Estimates from a network trained on simulations (not simulated directly):

solid solution of tellurium in ruthenium at a temperature of 550 K by ML-r2SCAN → grain boundary segregation free energy -1.0 eV
Al12Bi3Te9Rh2 (C2) by ML-r2SCAN+rVV10 → plasma frequency ωp 1.5 eV
monoclinic C8H10MnN4O6 (P21/c, monoclinic) by ML-r2SCAN+rVV10 → ΔEf -0.5 eV per atom
trigonal CuTh2Pd2Ge2Al2 (P-3m1, trigonal), (0001) facet by ML-r2SCAN+rVV10 → electron work function 3.7 eV
La2AsTe (P4/mmm) by ML-r2SCAN+rVV10 → predicted electronic band gap 0.0 eV
K(110) on VN(001) (rock salt structure) by ML-r2SCAN+rVV10 (remark: this method failed a lab check) → interfacial cleavage energy 0.7 J/m2
tetragonal BaCrRuP2 (I-4m2, tetragonal) by ML-r2SCAN → plasma frequency ωp 3.0 eV
La(111) on LiTaO3(11−20) (lithium niobate structure) by ML-r2SCAN+rVV10 (remark: this method failed a lab check) → interfacial cleavage energy 2.0 J/m2